Neural-network predictions for materials that may not exist (not calculations).

With ML-DFT-r2SCAN, we obtain for a neutral Cu vacancy in AgCu (Pm-3m) (Cu-rich) a formation energy of 0.55 eV.
With ML-DFT-r2SCAN, we obtain for Pt4SnP10 (R3m, no. 160) a bulk modulus B of 138 GPa.
Calculations on the (0001) surface of Zn4InGa7S16 (R3) with ML-RPBE yield a RPBE ΔE_ads(*N) of 1.99 eV.
Calculations on a dilute Ru solute in Sb (R-3m) with ML-r2SCAN+rVV10 yield a solution enthalpy referenced to the pure solute element of 1.32 eV.
Calculations on NiV4(SnO4)6 (P-1) with ML-r2SCAN+U yield an electron effective mass m* of 8.9 m0.
With an ML model of a learned potential, we obtain for a-SbTe (atomic ratio Sb:Te = 32:68) a density (d) of 6.09 g/cc.
Calculations on Ag2ZnSiO4 (I-42m, no. 121) with ML-DFT-r2SCAN yield an ion-clamped dielectric constant (r²SCAN) of 4.17.
With ML-r2SCAN+rVV10, we obtain for amorphous boron trioxide (remark: a learned potential made the glass) an E of 34.6 GPa.
Calculations on a-Zn22Ge10.2Si8.5O59.3 with ML-DFT-r2SCAN (remark: a learned potential made the glass) yield an ε(0) of 9.3.
With ML-r2SCAN+rVV10, we obtain for a-SiC2.333 (density 2.417 g/cm³) (remark: a learned potential made the glass) an E of 205 GPa.
With ML-r2SCAN+rVV10, we obtain for BaRa2MgGe2S8 (R3m) a hole effective mass of 1.20 m0.
Calculations on amorphous Ga13Se58S29 with ML-r2SCAN+rVV10 (remark: a learned potential made the glass) yield a formation energy per atom of -0.11 eV atom⁻¹.